A fitted model's guesses:

At the ML-r²SCAN+rVV10 with HSE06 band edges level, the orthorhombic RuB₂(001)/cubic Bi₄Si₃O₁₂(110) contact (remark: this method failed a lab check) shows a barrier height ΦBn of 2.15 eV.

At the ML-r²SCAN level, amorphous Al54Si46 oxynitride with 23% N (remark: a learned potential made the glass) shows an energy of formation per atom of -2.53 eV per atom.

According to ML-PBEsol, LaRh₂Ga₂ [I4/mmm] has an estimated energy gap of 0.00 eV.

At the ML-r²SCAN level, Ti₄Al₂InAu [Pbam] shows an incompressibility of 120 GPa.

According to ML-r²SCAN with hybrid band edges, the amorphous Ge₀.₃Hf₀.₇O₂/Ge interface (remark: a learned potential made the glass; this method failed a lab check) has a CBM of the insulator relative to the semiconductor of 2.42 eV.

According to ML-r²SCAN, Sr₃Mn₈Zn₉P₁₆ [Pm] has an estimated energy gap of 0.00 eV.

At the ML-r²SCAN level, a (101)-oriented surface of AcCaScTeO₆ [P2₁] shows an IP of 4.68 eV.

According to ML-r²SCAN, Hf₇Mg₃NbAu₁₈ [P3̄m1] has a plasma energy of 2.94 eV.

At the ML-r²SCAN level, crystalline WAg deposited on amorphous HfSiO₄ (remark: a learned potential made the glass) shows an unrelaxed work of adhesion of 0.97 J/m2.

At the ML-HSE06 + SOC level, the AlSb/Al₀.₆₈₇₅Ga₀.₃₁₂₅As₀.₁₂₅Sb₀.₈₇₅ heterojunction (substrate: GaSb(001)) (remark: this method failed a lab check) shows a VBM of the first layer relative to the second layer of -0.08 eV.

At the ML-r²SCAN+rVV10 with HSE06 band edges level, a film of tetragonal AgInSe₂(110) on monoclinic Zn₃Mo₂O₉(001) shows a VBM of the film relative to the substrate of 1.92 eV.

At the ML-r²SCAN level, amorphous Ta56Ca44 oxynitride with 11% N (remark: a learned potential made the glass) shows a static k value of 16.3.

According to ML-r²SCAN, crystalline Ti₃BaN₄ deposited on amorphous HfO₂ (remark: a learned potential made the glass; this method failed a lab check) has an effective metal work function of 3.49 eV.

According to ML-r²SCAN+D3, melt-quenched amorphous As₀.₄₆Sb₀.₂₁Se₀.₃₃ (remark: a learned potential made the glass) has an energy of formation per atom of 0.01 eV per atom.

At the ML-HSE06 on a learned potential's paths level, oxygen diffusion via vacancies in Rb₂Mo(IO₃)₆ [R3̄] (ion charge: -2, path: the easiest) shows an E_mig of 0.84 eV.

According to ML-r²SCAN+rVV10, amorphous Al50Si24Ta23Ti3 oxide (remark: a learned potential made the glass) has a density of 4.25 g/cm^3.